Calculated results with some random noise added

approximate DFT-HSE06 gives phosphorus at the nitrogen position next to a missing nitrogen atom (PN–VN) in α-GaN an E_b (neutral defects, isolated defects minus complex) of 0.57 eV.
approximate DFT-HSE06 predicts that fluorine at the oxygen position next to tungsten at the hafnium position (FO–WHf) in ordered Hf₀.₅Zr₀.₅O₂ in Pc (atomically ordered alloy) (remark: some electrons of F_O–W_Hf(-5) may be the host's own; F_O–W_Hf(-5) may not be converged; some electrons of W_Hf(-4) may be the host's own) has an E_b (F(O)′ + W(Hf)′′′′ -> (F(O)–W(Hf))′′′′′, isolated defects minus complex) of 0.92 eV.